Learned estimates of DFT results for real and hypothetical materials.

C6H6AgLiN4 (P2_1/c) / ML-HSE06 / estimated electronic band gap 4.87 eV
ordered In1.875Al0.125TeS2 (Cm) / ML-HSEsol / estimated electronic band gap 2.24 eV